# Surrogate-model predictions (not simulated directly)

Compound & Symmetry & Theory & Remark & Result \\
\hline
CaY2P & R-3m & ML-r²SCAN+rVV10 & - & shear modulus 20.0 GPa \\
Hg0.5625Mg0.4375Se/Zn0.4375Mg0.5625Te on ZnTe(001) & - & ML-HSE06 with spin–orbit coupling & this method failed a lab check & electron barrier from the first layer into the second 1.71 eV \\
Zr-Ti amorphous alloy (35 at.% Ti, balance Zr) & - & ML-DFT-r2SCAN & a learned potential made the glass & density 5.96 g/cm³ \\
junction between Zn$_{0.5}$Cd$_{0.5}$Se and Al$_{0.125}$Ga$_{0.875}$As$_{0.625}$Sb$_{0.375}$, strained to GaAs (110) & - & ML-HSE06 with spin–orbit coupling & this method failed a lab check & hole barrier from the first layer into the second -1.26 eV \\
Ca$_{3}$As$_{2}$Se$_{6}$ & P$\bar{1}$ & ML-DFT-r2SCAN & - & bulk modulus 29.6 GPa \\
a-As-Te-Sb-In (18 at.% Te, 13 at.% Sb and 12 at.% In, balance As) & - & ML-r²SCAN+rVV10 & a learned potential made the glass & Young's modulus 31.6 GPa \\
a-Ge-Se-Si (42 at.% Se and 8 at.% Si, balance Ge) & - & an ML model of a learned potential & - & density 4.46 g/cm³ \\
Sr$_{3}$TaF$_{11}$ & Fmmm & ML-DFT-r2SCAN & - & mean electron mass 20.6 m_e \\